Output of a DFT surrogate for known or invented materials (not simulated directly).

Crystal & Space group & System & Functional & Remark & Result \\
\hline
Zn3As2S6 & I-43m & - & ML-r2SCAN & without LO-TO splitting & top zone-centre optical mode 379 cm^-1 \\
Zr (zirconium) & P63/mmc & isolated Pd solute atom & ML-r2SCAN & - & dissolution energy from the elemental solute -0.5 eV \\
SrAl2ZrO6 & P-1 & - & ML-r2SCAN & - & shear modulus μ 56 GPa \\
amorphous Ni54Al13Si24Zr9 & - & - & ML-r2SCAN & a learned potential made the glass & formation energy -0.5 eV per atom \\
ScOCl (scandium oxide chloride) & Pmmn & - & ML-r2SCAN and r2SCAN+rVV10 & - & electronic part of the relative permittivity (εel) 3.5 \\
Mg3Se2S & Immm & (Mg_Se + Se_Mg) defect complex, charge: 0 & ML-r2SCAN+rVV10 & - & close anti-site pair energy 7.3 eV \\
W (wolfram) & - & isolated Pt solute atom & ML-r2SCAN & - & dissolution energy from the elemental solute 0.9 eV \\
Sc4Th9CSe4S8 & Cmmm & - & ML-r2SCAN & - & bulk modulus B 104 GPa \\